Crystal; Space group; Method; Remark; Top optical phonon [cm⁻¹]
SrBiO(AsO4); Cmcm; ML-r2SCAN meta-GGA; without LO-TO splitting; 864
PbSc2Nd2SrCO10; No. 136; ML-r2SCAN meta-GGA; without LO-TO splitting; 1298
CaSiB2O6; No. 148; ML-r2SCAN meta-GGA; without LO-TO splitting; 1276
CrAlBi2O6; No. 119; ML-r2SCAN+U; without LO-TO splitting; 719